{"formula": "Hf-Ru-Pd-In compound HfRu2PdIn2", "sg": "P4/mmm", "xc": "ML-r2SCAN", "incompressibility [GPa]": 173}
{"formula": "junction between KNb0.75Sb0.25O3 and SrGeO3 grown on PrScO3(001)", "xc": "an ML model of a dielectric-dependent hybrid + spin-orbit coupling", "remark": "this method failed a lab check", "valence band lineup (KNb0.75Sb0.25O3 measured from SrGeO3) [eV]": -0.38}
{"formula": "tantalum germanide (Ta2Ge3)", "sg": "Pmmn", "xc": "ML-r2SCAN+rVV10, from the Fermi surface", "average plasma frequency [eV]": 3.08}
{"formula": "Cu3NbS4(100)/BaS(100) heterointerface", "xc": "ML-r2SCAN+rVV10 with HSE06 band edges", "valence band lineup (Cu3NbS4 measured from BaS) [eV]": -0.24}